| Formula | Space group | Functional | abs. cross section per particle volume (small sphere in water, 400–700 nm) [μm²/μm³] |
|---|---|---|---|
| Mg3Ag9Al2 | Immm | ML-r2SCAN | 18.9 |
| MnPt5In | P4/mmm | ML-r2SCAN | 12.8 |
| Zr10Al4Ni3N3 | P4/mmm | ML-r2SCAN | 13.6 |
| Hf3V | P4332 | ML-r2SCAN | 13.4 |
| RhIrIn2 | Fm-3m | ML-r2SCAN | 17.6 |
| SrMg2Ti2 | I4/mmm | ML-r2SCAN | 18.4 |
| Ru3Al2Si4 | Cmcm | ML-r2SCAN | 6.61 |
| Cr7VN8 | Fm-3m | ML-r2SCAN | 13.0 |
| Y2MnNiC | P4/mmm | ML-r2SCAN | 19.1 |
| Pd3LaIn2 | Pmc21 | ML-r2SCAN | 19.0 |
| CaAg6Sb4 | P-6 | ML-r2SCAN | 16.1 |
| Y2Ag | Pnma | ML-r2SCAN | 22.2 |
| PdRhSn2 | Cmcm | ML-r2SCAN | 17.7 |
| Ca6Co2Ag4IrPt | P23 | ML-r2SCAN | 25.5 |
| ScBeZn | P-6m2 | ML-r2SCAN | 25.9 |
| Sr2RhAu3In4 | P-4m2 | ML-r2SCAN | 27.4 |